Estimates, from a fitted model

Columns: ML-estimated band gap [eV]; ML-estimated bulk modulus [GPa]; ML-estimated linear thermal expansion coefficient [10⁻⁶ K⁻¹]
Sr5Ti3.6Zr0.4O13: 3.39, 152, 10.9
MoN3Sc: 1.53, 134, 7.9
HoBi2AuO4: 1.83, 87, 10.6
Sr3P3Cl0.3Br0.7O10: 6.84, 75, 16.5
Mg0.86Sn0.14O: 5.10, 134, 11.5
Ho4V2CdSe2O10: 1.77, 119, 9.5
MnS0.62Te0.38: 2.16, 48.7, 8.7
CuGa2I8: 2.56, 12.4, 21.0